Machine-learning estimates, not calculations

[ML-hybrid DFT (HSE06)] cubic gallium(III) arsenide, Mo–Zn complex (Mo_Ga–Zn_Ga): binding energy (positive if they attract) (between neutral defects) = 1.09 eV
[ML-hybrid DFT (HSE06)] wurtzite beryllia (P6₃mc, hexagonal), vacancy–C complex (V_Be–Cᵢ): binding energy (positive if they attract) (Fermi level at the valence band's top) = 2.02 eV
[estimated hybrid DFT (HSE06)] HfZrO4 (Pc), Cu on Zr's site next to Ti on Hf's site, an ordered alloy: binding energy (positive if they attract) (Cu_Zr(+1) + Ti_Hf(0) → Cu_Zr–Ti_Hf(+1)) = 0.4 eV
[ML-hybrid DFT (HSE06)] θ-aluminium oxide, Br–N complex (Br_O–N_O): binding energy (positive if they attract) (Br_O(+1) + N_O(-1) → Br_O–N_O(0)) = 0.76 eV
[surrogate hybrid DFT (HSE06)] diamond cubic elemental silicon, Pd–Pd complex (Pd_Si–Pd_Si): binding energy (positive if they attract) (Pd_Si(-1) + Pd_Si(-1) → Pd_Si–Pd_Si(-2)) = 1.04 eV
[estimated hybrid DFT (HSE06)] 4H-carborundum, P–Te complex (P_Si–Te_C): binding energy (positive if they attract) (between neutral defects) = 0.9 eV
[ML-estimated hybrid DFT (HSE06)] alpha-gallium(III) nitride, Na–Cl complex (Na_Ga–Clᵢ): binding energy (positive if they attract) (Na_Ga(-1) + Cl_i(+1) → Na_Ga–Cl_i(0)) = 1.56 eV
[surrogate hybrid DFT (HSE06)] cubic indium(III) phosphide (F4̄3m, cubic), Ta–Co complex (Ta_In–Coᵢ): binding energy (positive if they attract) (Ta_In(+2) + Co_i(+1) → Ta_In–Co_i(+3)) = -0.65 eV